Crystal & Symmetry & Case & Theory & Remark & Result \\
\hline
triclinic Y$_4$Zr$_3$O$_{12}$ & P1 & - & ML-HSE06 & - & predicted electronic band gap 5.82 eV \\
AuInSe2 & R-3m & - & ML-r²SCAN & - & compression modulus 55 GPa \\
Ag (silver) & - & Al in dilute solid solution & ML-r²SCAN & - & ΔH$_{sol}$ (elemental solute reference) -0.16 eV \\
trigonal Sr$_3$Ag$_2$Zn$_2$P$_4$ & P-3m1 & - & ML-HSE06 & - & heat of formation -0.81 eV/atom \\
Cu & Fm-3m & dilute Zn solute & ML-r²SCAN & - & ΔH$_{sol}$ (elemental solute reference) -0.26 eV \\
ML BiOBr/Pd(110) & - & - & ML-r²SCAN+rVV10 & - & unrelaxed separation energy per unit area 0.84 J m⁻² \\
orthorhombic SrCaGe(001) slab & Pnma & from the bulk band edges & ML-HSE06 & - & VBM depth below vacuum 2.59 eV \\
Hf3Ge2 on c-BN(001) & - & - & ML-r²SCAN with HSE06 band edges & this method failed a lab check & electron Schottky barrier 3.07 eV \\
rhombohedral Ca$_2$Nd$_3$O$_2$ & R-3m & - & ML-HSE06 & 4f levels left out & predicted electronic band gap 0.00 eV \\
ZnS(001) contacted by TiRe & - & - & ML-r²SCAN & - & interfacial energy γ 0.33 J m⁻² \\
ML WSe$_2$ with an a-Si$_{0.8}$Hf$_{0.2}$O$_{1.71}$N$_{0.19}$ overlayer & - & - & ML-r²SCAN with hybrid band edges & a learned potential made the glass; this method failed a lab check & conduction-band offset ΔE$_c$ (Si$_{0.8}$Hf$_{0.2}$O$_{1.71}$N$_{0.19}$ relative to WSe$_2$) 2.00 eV \\
Ge(111) contacted by YRh$_2$ & - & - & ML-r²SCAN & - & interfacial energy γ -0.10 J m⁻² \\